Surrogate-model predictions

α-quartz SiO2 (P3221), interstitial Cr next to interstitial K
functional: ML-HSE06
charge-conserving binding energy for Cr_i(+1) + K_i(+1) → Cr_i–K_i(+2): -0.85 eV

monoclinic Ga2O3, gallium replacing an oxygen atom paired with magnesium replacing a gallium atom
functional: ML-HSE06
binding energy (positive if they attract) (Fermi level at the conduction band's bottom): -0.82 eV

HfZrO4 (Pc), Ta_Hf-Zn_Hf pair, an ordered alloy
functional: surrogate HSE06
energy lowering upon pairing, Ta_Hf(+1) + Zn_Hf(0) → Ta_Hf–Zn_Hf(+1): 0.32 eV

theta-Al2O3, Sc_Al-Te_O pair
functional: ML-predicted HSE06
fixed-charge binding energy (q = +1): 0.41 eV

monoclinic HfO2, nearest-neighbor pair of a copper atom at an interstitial site and interstitial cobalt
functional: surrogate HSE06
reaction energy gain for Co_i(+2) + Cu_i(+1) → Co_i–Cu_i(+3): -0.13 eV

rutile GeO2, first-neighbour pair formed by the Hf-on-Ge substitution and the As_Ge substitutional defect
functional: ML-predicted HSE06
binding energy (Fermi level at the conduction band's bottom): 0.35 eV

diamond cubic Si (Fd-3m), substitutional Cl on the Si site next to S occupying one Si site
functional: surrogate HSE06
binding energy (positive if they attract) (Cl_Si(+1) + S_Si(0) → Cl_Si–S_Si(+1)): 2.76 eV

4H-SiC, complex of vanadium substituting for Si and Li substituting for Si
functional: surrogate HSE06
E<sub>bind</sub> for (Li<sub>Si</sub>-vanadium<sub>Si</sub>)′′ formed from Li<sub>Si</sub>′′ + vanadium<sub>Si</sub><sup>×</sup> (energy cost of separating the pair): 1.1 eV

wurtzite AlN, nearest-neighbour pair of the Mn-on-Al substitution and As occupying one N site
functional: surrogate HSE06
defect-pair binding energy for As_N(0) + Mn_Al(0) → As_N–Mn_Al(0): 1.03 eV

wurtzite GaN, Ge_Ga-Y_Ga complex
functional: ML-HSE06
defect-pair binding energy for Ge_Ga(+1) + Y_Ga(0) → Ge_Ga–Y_Ga(+1): 0.06 eV

monoclinic ZrO2 (P21/c), Be_Zr-O_i pair
functional: ML-predicted HSE06
binding energy of the pair in charge state -2: 0.76 eV